CuPd2PtO6 [Cmmm] was studied in ML-DFT (r2SCAN), where its formation energy equals -0.60 eV/atom. Within ML-DFT (r2SCAN), BaMg4Zn [Pmma] is found to have a formation energy of -0.08 eV/atom.